A fitted model's guesses for real and hypothetical materials (not calculations).

ML-hybrid DFT (HSE06) gives Be on Al's site in Ga7AlO12 (space group P-1) (remark: further charges may be stable) a trap level Et − Ev (0/1-) of 0.9 eV.
ML-r2SCAN+rVV10 gives CuSc2Ga2Sb2PS2 (space group I-4m2) an estimated bandgap of 0.0 eV.
ML-HSE06 with spin–orbit coupling predicts that an In0.1875Al0.125Ga0.6875As0.5P0.5/AlAs1−xPx (x = 0.6875) heterostructure on GaP(001) (remark: this method failed a lab check) has a conduction band discontinuity ΔEc (positive if higher in AlAs0.3125P0.6875) of -0.5 eV.
ML-r2SCAN with HSE06's shift gives a-HfZrON (27.7 at.% Hf, 12.5 at.% Zr, 18.5 at.% O and 41.3 at.% N) (remark: a learned potential made the glass; this method failed a lab check) an estimated Tauc-plot optical bandgap of 2.8 eV.
ML-r2SCAN+rVV10 gives C6H4Cl2N2NiS (space group #51) a valence-band hole effective mass of 2.6 mₑ.
ML-r2SCAN+rVV10 gives CuInTe2(110) [I-42d] deposited on Cu2O(111) [Pn-3m] (remark: this method failed a lab check) a separation work of 1.0 J m-2.
ML-DFT (r2SCAN) gives ZrPbO3 (space group #161) a me* of 0.5 mₑ.
ML-DFT (r2SCAN) predicts that InMg2AsN4 (space group #31) has a me* of 0.23 mₑ.
ML-r2SCAN+rVV10 gives PdSi2(110) (space group #58) a work function of 4.7 eV.
ML-r2SCAN+rVV10 with HSE06 band edges predicts that BaS(100) [Fm-3m] with a TiPtGe(100) [F-43m] overlayer has a valence band discontinuity ΔEv (positive if higher in TiPtGe) of 2.2 eV.
ML-DFT (r2SCAN) gives MoYGa (space group F-43m) an E_f of -0.1 eV/atom.
ML-DFT (r2SCAN) predicts that TeF6 (space group #148) (at 300 K) has a phonon thermal conductivity of the isotopically pure crystal of 1.2 W/mK.